Throughout this document, values are a machine-learned model's estimates of what the named functional would produce, not calculations or measurements. Some random noise has been added.

When the Tl(0001)/MgF2(101) (rutile structure) boundary decorated with 1.3e15 atoms/cm² of F (remark: not checked against measurements) is treated with ML-r2SCAN, the impurity-modified work of separation is about 0.9 J/m2.
For the nearest-neighbour pair of N on a host lattice site and Mo on the C sublattice in diamond, we find the ML-HSE06 neutral-pair binding energy (positive when the pair is more stable than its separate neutral parts) to be 5.0 eV.
The short answer is that the ML-HSE06 binding energy (energy released when two neutral defects form a neutral pair) for the nearest-neighbour pair of an empty B lattice site and P occupying one N site in cubic BN is about 6.1 eV.
In the case of the Bi_Ge substitutional defect at the buried interface of Li-covered Ge(111) (remark: an idealized interface), the solute segregation energy (energy with the dopant at its preferred interface site less that with it in the semiconductor) from ML-r2SCAN is -1.5 eV.
The ML-r2SCAN functional places the best-site segregation energy (interface minus semiconductor interior) for substitutional Si on the Ge site at the interface of Na on Ge(111) (remark: an idealized interface) at -0.19 eV.
Next is the nearest-neighbour pair of a single Be atom replacing Ca and the Nb interstitial in fluorite CaF2, where ML-HSE06 puts the binding energy (energy released when two neutral defects form a neutral pair) at 1.8 eV.
The entry for one Te atom in place of a host Si atom at the junction of Y (hcp) and Si(110) (remark: an idealized interface) records the ML-r2SCAN segregation energy per dopant atom as -2.0 eV.
ML-HSE06 puts the interstitial trapping energy for the complex formed when one O atom in an interstitial position joins a vacancy decorated with four N on adjacent substitutional sites in Si (Fd-3m) (remark: all defects neutral) at -1.1 eV.
Here the interfacial segregation energy for an interstitial Pt atom at an interface site in the TiB (relaxed from COD 9008946)/Si(110) stack (remark: an idealized interface) is given by ML-r2SCAN as -2.08 eV.
